Surrogate-model predictions.

ML-r2SCAN gives Pt2NiGe (I4/mcm) an abs. cross section per particle volume (small sphere in water, 400–700 nm) of 11 μm²/μm³.
ML-r2SCAN gives BaSbAu3 (Cmcm) an abs. cross section per particle volume (small sphere in water, 400–700 nm) of 20 μm²/μm³.
ML-r2SCAN predicts that NiAuMg2 (Fm-3m) has an abs. cross section per particle volume (small sphere in water, 400–700 nm) of 14 μm²/μm³.
ML-r2SCAN gives Pt2SrBa3O9 (P-3m1) an abs. cross section per particle volume (small sphere in water, 400–700 nm) of 5.5 μm²/μm³.
ML-r2SCAN gives La8AlCu6Si3Ge4Pd2 (Pbam) an abs. cross section per particle volume (small sphere in water, 400–700 nm) of 15 μm²/μm³.
ML-r2SCAN gives Hf4RhHg (P4/mmm) an abs. cross section per particle volume (small sphere in water, 400–700 nm) of 12 μm²/μm³.
ML-r2SCAN gives Zn5Al4Y2 (Cmmm) an abs. cross section per particle volume (small sphere in water, 400–700 nm) of 11 μm²/μm³.
ML-r2SCAN gives Au2PtSc2 (P4/mbm) an abs. cross section per particle volume (small sphere in water, 400–700 nm) of 20 μm²/μm³.
ML-r2SCAN predicts that Co4Ga2UGe7Se3 (C2/m) has an abs. cross section per particle volume (small sphere in water, 400–700 nm) of 9 μm²/μm³.
ML-r2SCAN gives Ba3Ag8Zn3 (Immm) an abs. cross section per particle volume (small sphere in water, 400–700 nm) of 28 μm²/μm³.
ML-r2SCAN predicts that InCr3C (Pm-3m) has an abs. cross section per particle volume (small sphere in water, 400–700 nm) of 12 μm²/μm³.
ML-r2SCAN predicts that Au2InIr2NiHf3 (Amm2) has an abs. cross section per particle volume (small sphere in water, 400–700 nm) of 12 μm²/μm³.
ML-r²SCAN+rVV10 gives Sc3PBr3 (I4132) an abs. cross section per particle volume (small sphere in water, 400–700 nm) of 19 μm²/μm³.
ML-r2SCAN gives Pt2IrZr (Pmm2) an abs. cross section per particle volume (small sphere in water, 400–700 nm) of 8.6 μm²/μm³.
ML-r2SCAN predicts that Ga4PtRh3 (I4/mmm) has an abs. cross section per particle volume (small sphere in water, 400–700 nm) of 18 μm²/μm³.
ML-r2SCAN gives MoFeNiTi (F-43m) an abs. cross section per particle volume (small sphere in water, 400–700 nm) of 9 μm²/μm³.